## P-1 HfZrO4(001) [baddeleyite (001)] on P4/mmm Sr2Nb5O9(001)
ML-r2SCAN+rVV10 results
d_min (film–substrate): 2.10 Å